Properties predicted by machine learning for known or invented materials:

When a Ru(10-11)/Cr<sub>2</sub>AlC(0001) junction, fit 3 is calculated with ML-r²SCAN+rVV10 (remark: this method failed a lab check), the work of separation per unit area is 6.07 J/m2.
When P21/c HfO2(10-1) on Fm-3m TiN(100) is calculated with ML-r²SCAN+rVV10 (remark: this method failed a lab check), the work of separation per unit area is 1.59 J/m2.
When an Ir<sub>4</sub>Si<sub>5</sub>(001)/LaNbO<sub>4</sub>(010) junction is calculated with ML-r²SCAN+rVV10 (remark: this method failed a lab check), the work of separation per unit area is 1.40 J/m2.
We ran ML-r²SCAN+rVV10 on a Fe(110)/ZnF<sub>2</sub>(101) junction (remark: this method failed a lab check) and found that its work of separation per unit area is 1.33 J/m2.
We ran ML-r²SCAN+rVV10 on Fm-3m Cu(100) on R-3 ZnSnF6(01-12) (remark: this method failed a lab check) and found that its work of separation per unit area is 0.45 J/m2.
We ran ML-r²SCAN+rVV10 on a hexagonal NbN(10-10)/LaZn<sub>5</sub>(0001) junction, fit 2 (remark: this method failed a lab check) and found that its work of separation per unit area is 2.15 J/m2.
We ran ML-r²SCAN+rVV10 on a LaP(100)/LaRhO<sub>3</sub>(001) junction (remark: this method failed a lab check) and found that its work of separation per unit area is 1.85 J/m2.
When a SrMg(110)/Mg<sub>2</sub>Sn(110) junction is calculated with ML-r²SCAN+rVV10 (remark: this method failed a lab check), the work of separation per unit area is 1.30 J/m2.